Surrogate-model predictions

Ta₅N₆ (101̄0) (P6₃/mcm)/WB₂ (0001) (P6₃/mmc) stack | ML-predicted r²SCAN+rVV10 | work of separation 4.56 J/m²
Ce (111) on a N-ended ε-TaN-type TaN (112̄1) substrate | ML-predicted r²SCAN+rVV10 (remark: this method has passed no lab check, and failed one on pairs that react) | work of separation 3.68 J/m²
Pt (110) (Fm3̄m)/CdSnAs₂ (110) (I4̄2d) stack | ML-predicted r²SCAN+rVV10 (remark: this method failed a lab check: work of separation) | work of separation 2.99 J/m²
Co (111) (Fm3̄m)/TiO₂ (101) (P4₂/mnm) stack | ML-predicted r²SCAN+rVV10 (remark: this method failed a lab check: work of separation) | work of separation 1.75 J/m²
Ca (001) on a NbC (110) substrate | ML-predicted r²SCAN+rVV10 (remark: this method has passed no lab check, and failed one on pairs that react) | work of separation 2.83 J/m²
PdHg (110) (P4/mmm)/Li₂S (110) (Fm3̄m) stack | ML-predicted r²SCAN+rVV10 (remark: this method failed a lab check: work of separation) | work of separation 0.66 J/m²
Fm-3m Cu(111) on P-6m2 NbN(10-10) | ML-predicted r²SCAN+rVV10 | work of separation 2.21 J/m²
CaCd₂P₂ (0001) (P3̄m1)/Sb₂TeSe₂ (0001) (R3m) stack | ML-predicted r²SCAN+rVV10 | work of separation 0.56 J/m²
TmIn₃ (100) (Pm3̄m)/Ca₃SiO (100) (Pnma) stack | ML-predicted r²SCAN+rVV10 (remark: this method failed a lab check: work of separation) | work of separation 1.41 J/m²
Au (110) (Fm3̄m)/Sc₅Si₃ (101̄0) (P6₃/mcm) stack | ML-predicted r²SCAN+rVV10 | work of separation 3.6 J/m²
P63/mmc AlTi4N3(0001) on P63/mmc Tl(10-11) | ML-predicted r²SCAN+rVV10 | work of separation 2.46 J/m²
MnPS₃ (001) (C2/m)/SrMg₂N₂ (0001) (P3̄m1) stack | ML-predicted r²SCAN+rVV10 | work of separation 0.61 J/m²
Sr (111) on a β-gallia-type Ga₂O₃ (010) substrate | ML-predicted r²SCAN+rVV10 (remark: this method failed a lab check: a work of adhesion's change between two substrates) | work of separation 2.95 J/m²
F-43m GaSb(111)B on Fm-3m LiI(111) | ML-predicted r²SCAN+rVV10 | work of separation 0.42 J/m²
CuI (110) (F4̄3m)/Y₃TaO₇ (100) (C222₁) stack | ML-predicted r²SCAN+rVV10 | work of separation 0.79 J/m²
MgSb₂O₆ (101) (P4₂/mnm)/CuInS₂ (101) (I4̄2d) stack | ML-predicted r²SCAN+rVV10 | work of separation 0.81 J/m²